{"formula": "Pd5B2/gallium arsenide (001)", "xc": "ML-DFT-r2SCAN", "interface energy per unit area [J m⁻²]": 0.64}
{"formula": "ZrCr2/c-BN(001)", "xc": "ML-DFT-r2SCAN", "interface energy per unit area [J m⁻²]": 2.97}
{"formula": "dinickel boride/silicon(110)", "xc": "ML-DFT-r2SCAN", "interface energy per unit area [J m⁻²]": 0.29}
{"formula": "AuPb3/zinc oxide (10-10)", "xc": "ML-DFT-r2SCAN", "interface energy per unit area [J m⁻²]": 0.83}